Estimated by a model fitted to DFT

Compound  Space group  Case  Theory  Remark  (0/-1) charge transition level above the VBM [eV]
ZrSiO4  I41/amd  As on O's site next to Mg on Zr's site  ML-predicted HSE06  shallow levels aren't counted  2.76
beta-Si3N4  -  Hf_Si–Li_Si  ML-predicted HSE06  shallow levels aren't counted  0.83